Estimates, from a fitted model

compound | ML-estimated lattice constant a [Å]
CaFe2Ge2 [I4/mmm, #139]: 4.002
erbium iron garnet (Er3Fe5O12): 12.29
Zn45Co5Mn36.3Ga13.7 [Fm-3m]: 7.35
Ca3Ge2S7 [P4_2/mnm, #136]: 9.08
Rb2TaV6 [Fm-3m, #225]: 6.79
YbRh2In0.75Pb0.25 [I4/mmm]: 5.936
Mn3Li0.8Zn0.2N0.9 [Pm-3m, #221]: 4.410
Al2NiSb2 [I4/mmm, #139]: 5.021
silicon monotelluride [P-43n, #218]: 5.750
CaMoS4 [I4_1/a, #88]: 6.38
Li0.7Na0.3VCaO4 [Fd-3m, #227]: 8.59
Al64.99Ta0.01Pt23Au12 [Fm-3m, #225]: 6.300
AsLiSe4Zn [I-4, #82]: 6.061
Au2Br9Cs3 [P-3m1, #164]: 8.69
CuGePt [P-62c, #190]: 6.79
CuLaPt [P-62m, #189]: 5.229
CGeSm [P6/mmm, #191]: 3.980
NaAg5Se3 [P42/mnm]: 10.85
Li3N11P6 [P2_13, #198]: 7.97
AgNiSn2 [P-3m1, #164]: 4.108
Sc2Se3 [R-3m]: 5.640
ZnHgO2 [R-3m]: 3.185
Ag2Cs2Se4Ti [P4_2/mcm, #132]: 6.211
Li2Sr [P6_3/mmc, #194]: 6.97